Formula & Space group & Case & Theory & Remark & Result \\
\hline
SrPbAgP2 & I-4m2 & - & ML-r²SCAN & - & ħω_p 3.6 eV \\
a-(SiO2)0.825(La2O3)0.13(WO3)0.045 & - & - & ML-r²SCAN & a learned potential made the glass & static relative permittivity 8 \\
a-Sb24Te30Se46 (at.%) & - & - & ML-r2SCAN+rVV10 & a learned potential made the glass & gravimetric density 5.4 g/cm^3 \\
NiMnCr2O6 & R3 & - & ML-r2SCAN+U and HSE06 & - & total (electronic + ionic) dielectric constant 12 \\
a-SiO2/a-HfO2 heterostructure with a ternary oxide interlayer of 50 cation% Ge and 50 cation% Ca & - & - & ML-r²SCAN & a learned potential made the glass; this method failed a lab check; the HfO2 is largely crystalline & threshold voltage shift -0.47 V \\
AgCd2GaSe4 & Pmn21 & Ag hopping between interstitial positions, ion charge: 1, path: the easiest & ML-HSE06 on a learned potential's paths & - & barrier height for migration 0.2 eV \\
W3Ir on amorphous Al2O3 with 7 O/nm² between them & - & - & ML-r²SCAN & a learned potential made the glass & work per unit area to separate the interface without relaxation 1.7 J/m^2 \\
amorphous Ge26As25Se49 & - & - & ML-r2SCAN+D3 & a learned potential made the glass & estimated Eg (without band tails) 1.5 eV \\
Mg3ZnO4 & I-42m & O-on-Zn antisite defect & ML-HSE06 & further charges may be stable & trap level Et − Ev (0/+1) 1.3 eV \\
a-Ga8Ge7As43Te42 (at.%) & - & - & an ML model of a learned potential & - & specific mass 5.1 g/cm^3 \\
LiPd2Al4 & Immm & - & ML-r²SCAN & - & ρ(300 K) 8 μΩ·cm \\
Mg3RuI8 & P63mc & Mn-on-Mg substitution & an ML model of the study of a defect (r2SCAN+rVV10, against HSE06's band edges) & further charges may be stable & energy of formation of the defect with the Fermi energy at the gap centre, in the growth limit that favours it -0.2 eV \\
CoRu4Ir4 & I4/mmm & (001) facet & ML-r²SCAN & - & E_vac − EF 5.0 eV \\
SrThAlGa3N6 & P-1 & - & ML-r2SCAN+rVV10 & - & rigidity modulus 71 GPa \\
HfZrSi2 & Amm2 & - & ML-r²SCAN & - & ħω_p 3.3 eV \\
Zr3In–GaAs(001) interface & - & - & ML-r²SCAN & - & areal energy density of the interface -0.5 J/m^2 \\
a-(SiO2)0.725(Li2O)0.099(MgO)0.176 & - & - & ML-r2SCAN+rVV10 & a learned potential made the glass & E-modulus 72 GPa \\
ZnBe4Se5 & I-4 & temperature: 300 & ML-r2SCAN+rVV10 & - & isotope-pure κph at T = 300 K, averaged over directions (BTE, r2SCAN) 33 W/mK \\
rhombohedral Bi2GeTe4(0001) covered by hexagonal MgB2(10-10) & - & - & ML-r2SCAN+rVV10 & this method failed a lab check & separation work 0.9 J/m^2 \\
amorphous Ga14Se60Te26 & - & - & ML-r2SCAN+rVV10 & a learned potential made the glass & gravimetric density 4.9 g/cm^3 \\
amorphous Pt43Ga34Sb23 alloy (at.%) & - & - & ML-r2SCAN+rVV10 & a learned potential made the glass & gravimetric density 10.6 g/cm^3 \\
Sc4SbW3 & Cmmm & (112) facet & ML-r²SCAN & - & surface energy σ 1.4 J/m^2 \\
MgCoC2 & Cc & neutral vacancy on the C sublattice, C-rich conditions & ML-r²SCAN & - & defect formation energy 1.1 eV \\
In3As(O2)4 & I-42m & - & ML-r²SCAN & without LO-TO splitting & ω_max(Γ) 830 cm^-1 \\